# A fitted model's guesses for real and hypothetical materials

crystal	symmetry	theory	remark	highest Γ-point phonon frequency [cm^-1]
monoclinic O6PtTi2	Pm	ML-r2SCANh	without LO-TO splitting	816
Zr6N5	I-43m	ML-r²SCAN	without LO-TO splitting	565
tetragonal B2Mo3	P4/mbm	ML-r²SCAN	without LO-TO splitting	639
CuInSnS4	Imma	ML-r²SCAN	without LO-TO splitting	353
orthorhombic GaLa3OS5	Pnma	ML-r²SCAN	without LO-TO splitting	460
orthorhombic H9C19SO6	Cmcm	ML-r2SCAN+rVV10	without LO-TO splitting	3197
rhombohedral Fe2KNb3O24Sn3Sr7	R3m	ML-PBEsol+U	without LO-TO splitting	838
orthorhombic CaLaO4Ti	Aem2	ML-r2SCAN+U	without LO-TO splitting	665
orthorhombic FeMg3O8Si2	Pmc2_1	ML-r2SCAN+U	without LO-TO splitting	1002
Ni2AlO2(BO3)	Pbam	ML-r2SCAN+U	without LO-TO splitting	1384
orthorhombic B4H15Li3	Pbcm	ML-r²SCAN	without LO-TO splitting	2646
monoclinic BePSbSn	Cc	ML-r2SCAN+rVV10	without LO-TO splitting	550